formula, symmetry, case, method, result
Ag5Ga2, C2/c, (010) slab, an ML model of the study of adsorption in HSE06+D4 (starting from r2SCAN's structures), HSE06-D4 adsorption energy of HCOO -1.4 eV
Zn2TeS, Pm-3n, (310) surface, an ML model of the study of adsorption in HSE06 (starting from r2SCAN+rVV10's structures), CO adsorption energy (HSE06) -0.2 eV
RbNdSe2, R-3m, (10-14) surface, an ML model of the study of adsorption in HSE06+D4 (starting from r2SCAN's structures), HSE06-D4 adsorption energy of CO -0.5 eV
Mn2Au8Al, C2/m, (131) slab, ML-r2SCAN, ΔE_H* (r2SCAN) 0.0 eV
YTh2GeSi4, Amm2, (010) slab, ML-RPBE, "NH adsorption energy using the revised PBE functional of Hammer, Hansen and Nørskov -0.6 eV"
ZnAl6Co5, Cmmm, (010) surface, ML-r2SCAN, E_ads of H2O (r2SCAN) -0.5 eV
Ni3Sn, Pm-3m, (111) slab, ML-RPBE, adsorption energy of atomic hydrogen at the GGA-RPBE level -0.7 eV
CaCo5, P6/mmm, (10-11) surface, an ML model of the study of adsorption in HSE06 (starting from r2SCAN's structures), HSE06 ΔE_ads(H) -0.7 eV
Hf3Ti5Cd2N7, P-43m, (210) slab, ML-RPBE, "OH adsorption energy using the revised PBE functional of Hammer, Hansen and Nørskov -1.9 eV"
C14H11NO, P21, (10-1) slab, ML-RPBE, adsorption energy of atomic nitrogen at the GGA-RPBE level 1.9 eV
Ho2Pd5Ge, Pbam, (201) slab, ML-RPBE, adsorption energy of atomic hydrogen at the GGA-RPBE level -0.4 eV
LiBa4MnWTeO12, P-3m1, (0001) slab, ML-RPBE, adsorption energy of atomic carbon at the GGA-RPBE level 4.6 eV
Cu4Mg4NiO9, Cm, (010) surface, ML-RPBE, adsorption energy of atomic nitrogen at the GGA-RPBE level 2.3 eV
Ca3YFe2Rh2, P-4m2, (100) slab, "ML-BEEF-vdW, on RPBE's structures", adsorption energy ΔE_H calculated with the BEEF-vdW functional -0.7 eV
Sr40Mg2In3Pt10, P-62m, (11-20) slab, ML-RPBE, adsorption energy of atomic hydrogen at the GGA-RPBE level -0.6 eV
Sc5GeS5, C2/m, (010) slab, ML-RPBE, "CO adsorption energy using the revised PBE functional of Hammer, Hansen and Nørskov -0.5 eV"
Ti2InGe5PdPt3, I4/mmm, (112) surface, an ML model of the study of adsorption in HSE06 (starting from r2SCAN's structures), CO adsorption energy (HSE06) -1.3 eV
SrRh4Al3, Cm, (001) surface, an ML model of the study of adsorption in HSE06+D4 (starting from r2SCAN's structures), HSE06+D4 adsorption energy of hydrogen -0.9 eV
Zr4PdRh, Cmmm, (131) slab, "ML-BEEF-vdW, on RPBE's structures", adsorption energy ΔE_H calculated with the BEEF-vdW functional -0.9 eV
Mn2Pd6B, P4/mmm, (100) slab, ML-r2SCAN, E_ads of CO (r2SCAN) -1.5 eV
Ag3Au, R-3, (0001) slab, an ML model of the study of adsorption in HSE06+D4 (starting from r2SCAN+rVV10's structures), HSE06-D4 adsorption energy of CO -0.3 eV
Co18Ba14IrCu7, R3m, (0001) slab, ML-RPBE, adsorption energy of atomic carbon at the GGA-RPBE level 3.3 eV
Na3SiGe2B3O12, C2/m, (001) surface, ML-RPBE, "CO adsorption energy using the revised PBE functional of Hammer, Hansen and Nørskov -0.3 eV"
Ba2Au, C2/m, (100) slab, ML-r2SCAN, ΔE_O* (r2SCAN) -2.5 eV